Approximate values from a learned model.

Al5SiO2N5(001) surface [P-1] / ML-r2SCAN meta-GGA / surface energy σ 1.93 J m-2